Formula & Symmetry & Functional & Elastic stiffness constant C$_{33}$ [GPa] \\
\hline
SrCu$_2$Ga$_3$ & P6/mmm, No. 191 & ML-r2SCAN & 164 \\
Sr2ZrSi2Mo & C2/m & ML-r2SCAN & 90 \\
Ir$_2$WRh & P4/mmm, No. 123 & ML-r2SCAN & 567 \\
Ti$_2$SiAsSe$_2$ & P2$_1$/m, No. 11 & ML-r2SCAN+rVV10 & 124 \\
Nb$_3$Al$_2$Co$_5$Ni$_2$Rh$_2$ & P3, No. 143 & ML-r2SCAN & 347 \\
Ge$_7$H$_7$IO & P2$_1$, No. 4 & ML-r2SCAN+rVV10 & 24 \\
Ca4Mg3Ir & P4/mmm & ML-r2SCAN & 40 \\
ScMgInSi & Pmmm & ML-r2SCAN & 124 \\
CaNi$_2$(AsO$_4$)$_2$ & R-3, No. 148 & ML-r2SCAN+U & 110 \\
KBi2LiS4 & Cmc21 & ML-r2SCAN & 57 \\
TiAl$_2$GaSn$_2$O$_6$ & P4/mmm, No. 123 & ML-r2SCAN & 229 \\
Mn$_4$In$_3$Co & P4/mmm, No. 123 & ML-r2SCAN & 114 \\
Sr$_3$In$_4$Al$_2$ & P-6m2, No. 187 & ML-r2SCAN & 61 \\
Ca$_2$MgRh$_4$Sb$_3$ & P-4m2, No. 115 & ML-r2SCAN & 151 \\
LaAuTeO & R-3m, No. 166 & ML-r2SCAN+rVV10 & 108 \\
Mg$_5$Ti & Cmmm, No. 65 & ML-r2SCAN & 68 \\
Ba4Ta2WO12 & R3m & ML-r2SCAN & 209 \\
Fe6Cr5Ni & Immm & ML-r2SCAN & 272 \\
Ca$_2$Pt$_3$ZnAl$_4$ & P2/m, No. 10 & ML-r2SCAN & 142 \\
TmAgTe2 & P-421m & ML-r2SCAN+rVV10 and r2SCAN & 74 \\
V$_2$Mn$_3$O$_8$ & C2/m, No. 12 & ML-r2SCAN+U & 194 \\
Ra$_2$MnHfO$_6$ & C2/c, No. 15 & ML-r2SCAN+U & 296 \\
Ba$_2$CuO$_2$Br$_2$ & I4/mmm, No. 139 & ML-r2SCAN+rVV10 & 38 \\
W2FePt9 & P4/mmm & ML-r2SCAN & 371 \\